Estimates for ideal, clean interfaces

[ML-predicted r²SCAN+rVV10] film of ScTe(101̄0) [P6₃/mmc] on AlAs(111)A [F4̄3m] (remark: this method failed a lab check: work of separation): work of separation per unit area = 0.58 J/m²
[ML-predicted r²SCAN+rVV10] film of NbO(100) [Pm3̄m] on In(101) [I4/mmm]: work of separation per unit area = 2.28 J/m²
[ML-predicted r²SCAN+rVV10] film of Pt(111) [Fm3̄m] on K(111) [Im3̄m]: work of separation per unit area = 1.82 J/m²
[ML-predicted r²SCAN+rVV10] P-31c Ti3O(0001) on P4/mbm Nb3B2(110): work of separation per unit area = 5.84 J/m²
[ML-predicted r²SCAN+rVV10] film of MoO₂(001) [P4₂/mnm] on Ba₄As₂O(001) [I4/mmm] (remark: this method failed a lab check: work of separation): work of separation per unit area = 1.69 J/m²
[ML-predicted r²SCAN+rVV10] film of YCuO₂(112̄2) [P6₃/mmc] on SnF₃(100) [Fm3̄m]: work of separation per unit area = 1.07 J/m²
[ML-predicted r²SCAN+rVV10] film of NiSi(111) [Pnma] on CuSe₂(010) [Pnnm]: work of separation per unit area = 1.86 J/m²
[ML-predicted r²SCAN+rVV10] film of RuSb₂(110) [Pnnm] on Si₂N₂O(010) [Cmc2₁]: work of separation per unit area = 1.13 J/m²
[ML-predicted r²SCAN+rVV10] film of ZrTe(112̄0) [P6̄m2] on LaSn₃(100) [Pm3̄m]: work of separation per unit area = 1.22 J/m²
[ML-predicted r²SCAN+rVV10] film of HoAs(100) [Fm3̄m] on Ba₃P₄(110) [Fdd2] (remark: this method failed a lab check: work of separation): work of separation per unit area = 0.64 J/m²
[ML-predicted r²SCAN+rVV10] film of Ir₃Si(001) [I4/mcm] on BaF₂(111) [Fm3̄m] (remark: this method failed a lab check: work of separation): work of separation per unit area = 0.66 J/m²
[ML-predicted r²SCAN+rVV10] Im-3m Mo(100) on Pm-3m Na3OCl(100) (remark: this method failed a lab check: work of separation): work of separation per unit area = 2.28 J/m²
[ML-predicted r²SCAN+rVV10] film of LaCuO₃(011̄2) [R3̄c] on W(110) [Im3̄m]: work of separation per unit area = 5.94 J/m²
[ML-predicted r²SCAN+rVV10] film of InAs(100) [F4̄3m] on TcP₃(100) [Pnma]: work of separation per unit area = 1.42 J/m²
[ML-predicted r²SCAN+rVV10] film of MgO(100) [Fm3̄m] on SrSnO₃(010) [Pnma]: work of separation per unit area = 2.17 J/m²
[ML-predicted r²SCAN+rVV10] film of PtGe(011) [Pnma] on YGe₃(010) [Cmcm]: work of separation per unit area = 2.34 J/m²
[ML-predicted r²SCAN+rVV10] film of YbHg(110) [Pm3̄m] on CuAl(112̄) [C2/m]: work of separation per unit area = 2.48 J/m²
[ML-predicted r²SCAN+rVV10] film of HoHg(110) [Pm3̄m] on Ba₂OTe(001) [P4/nmm] (remark: this method failed a lab check: work of separation): work of separation per unit area = 0.78 J/m²
[ML-predicted r²SCAN+rVV10] film of GaF₃(101̄4) [R3̄c] on Rb₂TeCl₆(100) [Fm3̄m]: work of separation per unit area = 0.39 J/m²
[ML-predicted r²SCAN+rVV10] film of V₂C(010) [Pbcn] on Ca₃PN(110) [Pm3̄m] (remark: this method failed a lab check: work of separation): work of separation per unit area = 1.98 J/m²
[ML-predicted r²SCAN+rVV10] film of YbPd(111) [Pm3̄m] on ScB₂(0001) [P6/mmm]: work of separation per unit area = 4.06 J/m²
[ML-predicted r²SCAN+rVV10] film of NbAu₂(112̄0) [P6/mmm] on CuS₂(100) [Pa3̄]: work of separation per unit area = 2.22 J/m²
[ML-predicted r²SCAN+rVV10] film of Ni₃P(110) [I4̄] on Dy(101̄0) [P6₃/mmc]: work of separation per unit area = 3.35 J/m²
[ML-predicted r²SCAN+rVV10] film of CuAu₃(100) [Pm3̄m] on RuO₂(100) [P4₂/mnm]: work of separation per unit area = 1.69 J/m²
[ML-predicted r²SCAN+rVV10] film of ThTe(110) [Pm3̄m] on Ti₃AlC(100) [Pm3̄m]: work of separation per unit area = 2.14 J/m²
[ML-predicted r²SCAN+rVV10] film of Ni₂Si(100) [Pnma] on Ti₃Ge(110) [I4̄]: work of separation per unit area = 4.03 J/m²
[ML-predicted r²SCAN+rVV10] AgMg(110)–Ta₃N₅(011) interface (remark: this method failed its lab check): interface separation energy = 1.13 J/m²
[ML-predicted r²SCAN+rVV10] film of B₁₃C₂(0001) [R3̄m] on RbTmO₂(0001) [R3̄m] (remark: this method failed a lab check: work of separation): work of separation per unit area = 0.56 J/m²
[ML-predicted r²SCAN+rVV10] P42/mnm Ti2N(110) on P3121 IrGe4(0001): work of separation per unit area = 4.13 J/m²
[ML-predicted r²SCAN+rVV10] film of CdSe(110) [F4̄3m] on Ga₂Se₃(010) [Cc]: work of separation per unit area = 0.48 J/m²
[ML-predicted r²SCAN+rVV10] film of FeNi₃(110) [Pm3̄m] on ScNi₂(100) [Fd3̄m]: work of separation per unit area = 4.35 J/m²
[ML-predicted r²SCAN+rVV10] I-42m Cu2HgGeS4(110) on I4/mmm Sr2TiO4(001): work of separation per unit area = 0.61 J/m²